Surrogate-model predictions for materials that may not exist (not first-principles results)

| formula | symmetry | method | surface energy γ [J/m2] |
|---|---|---|---|
| RbMn2Co2BO8(0 1 0) surface | P21/m | ML-r2SCAN+U | 0.75 |
| Si2Ni3Pt3(1 0 0) surface | P21/m | ML-r²SCAN | 1.75 |